amorphous Si61Mg39 oxynitride with 9% N
functional: ML-r2SCAN meta-GGA
remark: a learned potential made the glass
energy of formation per atom: -2.73 eV/atom

junction between AlP and In0.5Al0.5As0.625Sb0.375 grown on GaSb(001)
functional: ML-HSE06 with spin–orbit coupling
remark: this method failed a lab check
conduction band offset ΔE_c (positive if lower in AlP): 0.38 eV

CaZn(CN2)2 (No. 24), (110) face
functional: ML-r2SCAN meta-GGA
E_vac − E_VBM: 5.72 eV

Al2MoO6 (No. 136), silicon dopant on an aluminum site (Si_Al)
functional: ML-r2SCAN with HSE06 band edges
remark: further charges may be stable
(+1/0) CTL above the VBM: 1.67 eV